Rough figures, taken from calculations and perturbed at random.

Property: double donor level (+2/+1) above E_v; system: the H_i–V_In center in indium gallium zinc oxide (#10, alloy with ordered site occupancy) (remark: v_In–H_i(+2) can rearrange into a lower defect; the host may rearrange around v_In–H_i(+2); the host may rearrange around v_In–H_i(+1)); approximate DFT-HSE06 value: about 0.11 eV.
Turning to Ga on Hf's site next to Ti on Hf's site in HfZrO4 (Pc, an ordered alloy) (remark: some electrons of Ga_Hf–Ti_Hf(-4) may be the host's own; the host may rearrange around Ga_Hf–Ti_Hf(-4)), the approximate DFT-HSE06 transition level (−3/−4) below E_c amounts to about -0.4 eV.
Approximate DFT-HSE06 | silicon interstitial migration in rutile germanium(IV) oxide (q = +2) (remark: At the lowest form or the saddle a carrier is only weakly bound, and spreads over much of the supercell) | migration energy barrier along the [0 0 1] direction | about 1.17 eV
Applied to tin interstitial migration in rutile titanium(IV) oxide (q = +4), approximate DFT-r2SCAN gives the upper-bound estimate of the three-dimensional migration energy barrier as 1.79 eV.
The relative energy of the most stable configuration found at 5.68 Å separation (q = 0, closest pair set to zero) obtained with approximate DFT-r2SCAN for Al on Ge's site next to As on Ge's site in diamond-cubic Ge (Fd-3m) is 0.5 eV.
